# Predictions of a model fitted to DFT (not simulated directly)

Q: What does ML-DFT-r2SCAN give for an isolated Cu solute atom in iridium in No. 223?
A: The heat of solution from its element is 0.45 eV.

Task: estimate the ML-DFT-r2SCAN result for a dilute Fe solute in Zr in Fm-3m.
Answer: heat of solution from its element 0.91 eV

Task: estimate the ML-DFT-r2SCAN result for an isolated Zn solute atom in elemental tin in No. 139.
Answer: heat of solution from its element 0.42 eV

Task: estimate the ML-DFT-r2SCAN result for an isolated Co solute atom in face-centered cubic metallic silver.
Answer: heat of solution from its element 1.19 eV